Compound, Functional, γ_int [J/m^2]
Cr3Si on Ga2AsP(110), ML-r²SCAN, 2.00
Mo₃Ga/GaP(110) Schottky contact, ML-r²SCAN, 1.36
Zr3Au on AlP(001), ML-r²SCAN, -0.05
C₄₉-TiSi₂/β-Ga₂O₃(001) Schottky contact, ML-r²SCAN, -0.74
AuCu₃/SiGe(110) Schottky contact, ML-r²SCAN, 0.81
"PdSn/Si(111) Schottky contact, with P segregation", ML-r²SCAN, 0.54
"RuB2 on Si(001), with segregated Pt", ML-r²SCAN, 0.84
YS on InP(001), ML-r²SCAN, 0.10
VPt₂/β-Ga₂O₃(001) Schottky contact, ML-r²SCAN, 1.66
Co/GaN(0001) Schottky contact, ML-r²SCAN, 2.78
Yb/AlSb(110) Schottky contact, ML-r²SCAN, -1.80
Ca₅Ge₃/GaP(110) Schottky contact, ML-r²SCAN, -0.16
Gd on O-terminated diamond(001), ML-r²SCAN, -6.80
ZrAg/diamond(100) Schottky contact, ML-r²SCAN, 2.70
Ta5B6 on Ga2AsP(110), ML-r²SCAN, 1.63
CrP₂/Ga₂AsP(001) Schottky contact, ML-r²SCAN, 1.36